Machine-learning estimates, not calculations

orthorhombic Ru5Si3 (010) on top of orthorhombic Na3AgO2 (110) by ML-r²SCAN+rVV10 (remark: this method failed a lab check: work of separation) → work of separation 1.89 J/m²
Fm-3m ScSb(100) on Pm-3m Ni3Si(111) by ML-r²SCAN+rVV10 → work of separation 2.28 J/m²
cubic K3OI (110) on top of cubic Cu2O (110) by ML-r²SCAN+rVV10 → work of separation 1.29 J/m²
P4/mmm TiAl(101) on R-3m KLaTe2(10-14) by ML-r²SCAN+rVV10 (remark: this method failed a lab check: work of separation) → work of separation 1.12 J/m²
orthorhombic PtGe (001) on top of cubic Ca (100) by ML-r²SCAN+rVV10 → work of separation 2.3 J/m²
Li2SiO3 (100) covered by Na (110) by ML-r²SCAN+rVV10 (remark: this method failed a lab check: a work of adhesion's change between two substrates) → work of separation 0.35 J/m²
hexagonal HfB2 (10-11) on top of monoclinic In2Ge2O7 (010) by ML-r²SCAN+rVV10 (remark: this method failed a lab check: work of separation) → work of separation 1.95 J/m²
cubic HfRu (110) on top of cubic TaN (100) by ML-r²SCAN+rVV10 → work of separation 3.63 J/m²